Estimates, from a fitted model

Cd2SbCl2 (RT): ML-estimated total thermal conductivity = 2.78 W/(m K)
the Ni-Au compound Ni3Au13 (RT): ML-estimated formation enthalpy = 0.01 eV/atom
Mn3P2 (manganese phosphide) (RT): ML-estimated formation enthalpy = -0.62 eV/atom
W0.98Mo0.02Se1.96Te0.02 (RT): ML-estimated ionisation potential = 5.02 eV
Cu2ZnSnSe3.7S0.3 (RT): ML-estimated band gap = 1.0 eV
Sc0.876Bi2.044Te1.01Pb0.02Se1.73S0.32 (RT): ML-estimated hardness = 1.0 GPa
Y4GeTe3.92S0.08 (RT): ML-estimated total thermal conductivity = 2.29 W/(m K)
NdCoN4 (neodymium cobalt nitride) (RT): ML-estimated atomic volume = 13.1 Å³
Cu2AsH12C4Br5 (RT): ML-estimated atomic volume = 14.7 Å³
GdP0.1515S0.8585O0.015 (RT): ML-estimated melting point = 3827 kelvins
MnGaNb3O8 (manganese gallium niobium oxide) [P6_3mc] (RT): ML-estimated lattice parameter = 0.775 nm
the Gd-Cr-Al compound GdCr4Al8 (RT): ML-estimated electrical resistivity = 58 μΩ cm